Task: estimate the ML-r²SCAN+D3 result for amorphous gallium-arsenic-selenium-sulfur (15 at.% Ga, 28 at.% As, 24 at.% Se and 33 at.% S) (remark: a learned potential made the glass).
Answer: formation energy -0.24 eV/atom

Q: What does ML-r2SCAN meta-GGA give for a-Y₂₁Si₁₂.₄Al₂.₃Sc₁.₉O₆₂.₅ (remark: a learned potential made the glass)?
A: The formation energy is -3.47 eV/atom.

Q: What does ML-r²SCAN+D3 give for amorphous arsenic-tellurium-selenium-sulfur (34 at.% As, 24 at.% Te, 35 at.% Se and 7 at.% S) (remark: a learned potential made the glass)?
A: The formation energy is 0.03 eV/atom.

Task: estimate the ML-r2SCAN meta-GGA result for amorphous Ta38As35Sc27 oxide (remark: a learned potential made the glass).
Answer: formation energy -2.76 eV/atom

Q: What does ML-r2SCAN meta-GGA give for a-Al₂₇.₇Y₆.₂Si₅.₁O₆₁ (remark: a learned potential made the glass)?
A: The formation energy is -3.21 eV/atom.

Q: What does ML-r2SCAN meta-GGA give for a-La₂₇.₄Si₁₃.₅O₄₁.₄N₁₇.₇ (remark: a learned potential made the glass)?
A: The formation energy is -2.80 eV/atom.

Q: What does ML-r²SCAN+D3 give for amorphous germanium-silicon-selenium-sulfur (38 at.% Ge, 7 at.% Si, 49 at.% Se and 6 at.% S) (remark: a learned potential made the glass)?
A: The formation energy is -0.21 eV/atom.

Task: estimate the ML-r2SCAN meta-GGA result for a-Si₂₂.₁La₁₃.₅O₆₄.₄ (remark: a learned potential made the glass).
Answer: formation energy -3.25 eV/atom